# Approximate values from a learned model

MoSe2 monolayer covered by amorphous Nb2O5 by ML-r2SCAN with hybrid band edges (remark: a learned potential made the glass; this method failed a lab check) -> band offset CBM(insulator) − CBM(semiconductor) -0.14 eV
Si covered by amorphous Mg0.7Si0.3O1.3 by ML-r2SCAN with hybrid band edges (remark: a learned potential made the glass; this method failed a lab check) -> band offset CBM(insulator) − CBM(semiconductor) 1.88 eV
amorphous AlAcO3 on GaN by ML-r2SCAN with hybrid band edges (remark: a learned potential made the glass; this method failed a lab check) -> band offset CBM(insulator) − CBM(semiconductor) 1.94 eV
GaN covered by amorphous La0.7Si0.3ON0.43 by ML-r2SCAN with hybrid band edges (remark: a learned potential made the glass; this method failed a lab check) -> band offset CBM(insulator) − CBM(semiconductor) 1.51 eV
amorphous Lu0.5Y0.5O1.29N0.14 on Ge by ML-r2SCAN with hybrid band edges (remark: a learned potential made the glass; this method failed a lab check) -> band offset CBM(insulator) − CBM(semiconductor) 2.35 eV
4H-SiC covered by amorphous Zn0.7Ti0.3O1.11N0.12 by ML-r2SCAN with hybrid band edges (remark: a learned potential made the glass; this method failed a lab check) -> band offset CBM(insulator) − CBM(semiconductor) -0.66 eV
amorphous Hf0.6La0.4O1.8 on GaSb by ML-r2SCAN with hybrid band edges (remark: a learned potential made the glass; this method failed a lab check) -> band offset CBM(insulator) − CBM(semiconductor) 2.38 eV
4H-SiC covered by amorphous P0.7Y0.3O1.6N0.4 by ML-r2SCAN with hybrid band edges (remark: a learned potential made the glass; this method failed a lab check) -> band offset CBM(insulator) − CBM(semiconductor) 3.06 eV
MoS2 monolayer covered by amorphous AlO1.09N0.27 by ML-r2SCAN with hybrid band edges (remark: a learned potential made the glass; this method failed a lab check) -> band offset CBM(insulator) − CBM(semiconductor) 2.02 eV
GaN covered by amorphous Zr0.6Ca0.4O1.6 by ML-r2SCAN with hybrid band edges (remark: a learned potential made the glass; this method failed a lab check) -> band offset CBM(insulator) − CBM(semiconductor) 1.67 eV
amorphous SmTaO4 on GaN by ML-r2SCAN with hybrid band edges (remark: a learned potential made the glass; this method failed a lab check; 4f levels left out) -> band offset CBM(insulator) − CBM(semiconductor) 1.61 eV
SiGe3 covered by amorphous La0.7Si0.3O1.65 by ML-r2SCAN with hybrid band edges (remark: a learned potential made the glass; this method failed a lab check) -> band offset CBM(insulator) − CBM(semiconductor) 2.95 eV
amorphous La0.9Nd0.1O1.5 on GaN by ML-r2SCAN with hybrid band edges (remark: a learned potential made the glass; this method failed a lab check; 4f levels left out) -> band offset CBM(insulator) − CBM(semiconductor) 1.65 eV
amorphous In2Hf2O7 on 4H-SiC by ML-r2SCAN with hybrid band edges (remark: a learned potential made the glass; this method failed a lab check) -> band offset CBM(insulator) − CBM(semiconductor) -1.06 eV
GaN covered by amorphous Ta0.9Ac0.1O2.4 by ML-r2SCAN with hybrid band edges (remark: a learned potential made the glass; this method failed a lab check) -> band offset CBM(insulator) − CBM(semiconductor) 1.36 eV
amorphous Si0.6Lu0.4O1.8 on monolayer WSe2 by ML-r2SCAN with hybrid band edges (remark: a learned potential made the glass; this method failed a lab check) -> band offset CBM(insulator) − CBM(semiconductor) 1.92 eV
Ge covered by amorphous Dy0.7Mg0.3O1.35 by ML-r2SCAN with hybrid band edges (remark: a learned potential made the glass; this method failed a lab check; 4f levels left out) -> band offset CBM(insulator) − CBM(semiconductor) 2.51 eV
4H-SiC covered by amorphous B0.7Ti0.3O1.65 by ML-r2SCAN with hybrid band edges (remark: a learned potential made the glass; this method failed a lab check) -> band offset CBM(insulator) − CBM(semiconductor) 0.89 eV
WSe2 monolayer covered by amorphous Zn0.9Si0.1O1.1 by ML-r2SCAN with hybrid band edges (remark: a learned potential made the glass; this method failed a lab check) -> band offset CBM(insulator) − CBM(semiconductor) 0.00 eV
Ge covered by amorphous Hf0.9Lu0.1O1.95 by ML-r2SCAN with hybrid band edges (remark: a learned potential made the glass; this method failed a lab check) -> band offset CBM(insulator) − CBM(semiconductor) 2.74 eV
amorphous Si0.8Tm0.2O1.9 on monolayer WSe2 by ML-r2SCAN with hybrid band edges (remark: a learned potential made the glass; this method failed a lab check; 4f levels left out) -> band offset CBM(insulator) − CBM(semiconductor) 2.00 eV
GaN covered by amorphous Mg0.6La0.4O1.2 by ML-r2SCAN with hybrid band edges (remark: a learned potential made the glass; this method failed a lab check) -> band offset CBM(insulator) − CBM(semiconductor) 1.41 eV
4H-SiC covered by amorphous Mg0.6Zr0.4O1.4 by ML-r2SCAN with hybrid band edges (remark: a learned potential made the glass; this method failed a lab check) -> band offset CBM(insulator) − CBM(semiconductor) 0.46 eV
amorphous Ti0.8Be0.2O1.8 on GaN by ML-r2SCAN with hybrid band edges (remark: a learned potential made the glass; this method failed a lab check) -> band offset CBM(insulator) − CBM(semiconductor) 0.67 eV
amorphous Y0.6Ta0.4O1.9 on monolayer MoS2 by ML-r2SCAN with hybrid band edges (remark: a learned potential made the glass; this method failed a lab check) -> band offset CBM(insulator) − CBM(semiconductor) 2.57 eV
4H-SiC covered by amorphous Ti0.8Ba0.2O1.8 by ML-r2SCAN with hybrid band edges (remark: a learned potential made the glass; this method failed a lab check) -> band offset CBM(insulator) − CBM(semiconductor) -0.24 eV
amorphous MgSnO3 on Si by ML-r2SCAN with hybrid band edges (remark: a learned potential made the glass; this method failed a lab check) -> band offset CBM(insulator) − CBM(semiconductor) -0.51 eV
WSe2 monolayer covered by amorphous Hf0.7Ta0.3O2.15 by ML-r2SCAN with hybrid band edges (remark: a learned potential made the glass; this method failed a lab check) -> band offset CBM(insulator) − CBM(semiconductor) 1.02 eV
InP covered by amorphous Y0.9Hf0.1O1.55 by ML-r2SCAN with hybrid band edges (remark: a learned potential made the glass; this method failed a lab check) -> band offset CBM(insulator) − CBM(semiconductor) 2.38 eV
InGaP2 covered by amorphous Ti0.8Ba0.2O1.8 by ML-r2SCAN with hybrid band edges (remark: a learned potential made the glass; this method failed a lab check) -> band offset CBM(insulator) − CBM(semiconductor) 0.99 eV
InGaAs2 covered by amorphous Ti0.7La0.3O1.59N0.18 by ML-r2SCAN with hybrid band edges (remark: a learned potential made the glass; this method failed a lab check) -> band offset CBM(insulator) − CBM(semiconductor) 1.74 eV
4H-SiC covered by amorphous B0.6Nd0.4O0.91N0.39 by ML-r2SCAN with hybrid band edges (remark: a learned potential made the glass; this method failed a lab check; 4f levels left out) -> band offset CBM(insulator) − CBM(semiconductor) 1.13 eV